Surrogate-model predictions

Within ML-HSE06, Lu on Si's site next to interstitial H in α-quartz SiO2 (remark: shallow levels aren't counted) is found to have a transition level below conduction band (+2/+1) of 7.77 eV.

Sr replacing a Ga atom beside Mg on the Ga site in zinc-blende GaAs (F-43m) was studied in ML-HSE06 (remark: shallow levels aren't counted), where its E_C − ε(+1/0) equals 1.35 eV.

Ba on Cu's site next to Ge on Cu's site in cuprite Cu2O was studied in surrogate HSE06 (remark: shallow levels aren't counted), where its energy of the +2/+1 transition below the conduction band bottom equals 0.98 eV.

Within ML-predicted HSE06, a single Br atom replacing O next to a single Hf vacancy in HfO2 (Pca21) (remark: shallow levels aren't counted) is found to have a -3/-5 level below the conduction band minimum of 0.14 eV.

A single Bi atom replacing Si in the first coordination shell of the Sc_Si substitutional defect in diamond cubic Si was studied in ML-HSE06 (remark: shallow levels aren't counted), where its +1/0 thermodynamic level below the CBM equals 1.12 eV.

Within surrogate HSE06, a nearest-neighbor pair of a Cu_i interstitial and Hf in place of one Al atom in corundum (Al2O3) (remark: shallow levels aren't counted) is found to have a -1/-2 transition level relative to the CBM (downward) of 0.39 eV.

Within surrogate HSE06, an extra, interstitial H atom beside substitutional Ti on the B sublattice in bulk hexagonal BN (remark: shallow levels aren't counted) is found to have a transition level below conduction band (+1/0) of 4.04 eV.

Within estimated HSE06, W at a site normally held by Zn directly beside Ga on the Zn sublattice in InGaZnO4 (P2/m) (an ordered alloy) (remark: shallow levels aren't counted) is found to have a distance of the +5/+4 level below the conduction band of 1.73 eV.

Within surrogate HSE06, N on the O site next to a vanadium interstitial in B4 ZnO (remark: shallow levels aren't counted) is found to have a charge-state transition level (2+/1+) under the CBM of 0.71 eV.

Within ML-HSE06, substitutional Fe on the W site immediately neighbouring Mo substituting for W in 2H-WSe2 (remark: shallow levels aren't counted) is found to have a transition level below conduction band (0/-2) of 0.35 eV.

The 1NN complex of the B-on-Si substitution with one Y atom in place of a host Si atom in β-Si3N4 was studied in ML-predicted HSE06 (remark: shallow levels aren't counted), where its transition level below conduction band (+1/0) equals 5.62 eV.

Within ML-HSE06, a nearest-neighbor pair of an extra, interstitial Cu atom and substitutional Ni on the Ga sublattice in wurtzite GaN (remark: shallow levels aren't counted) is found to have a ε(+2/+1) measured down from the conduction band edge of 3.06 eV.